Machine-learning estimates, not calculations

ML-predicted HSE06 predicts that the C interstitial in the first coordination shell of the Al-on-Si substitution in α-quartz SiO2 has a binding energy (positive if they attract) (Al_Si(-1) + C_i(+2) → Al_Si–C_i(+1)) of 3.08 eV. ML-estimated HSE06 gives the Mn_i defect immediately neighbouring Br occupying one N site in wurtzite AlN in P63mc (remark: shallow levels aren't counted) a +3/+2 ionization level above the VBM of 2.01 eV.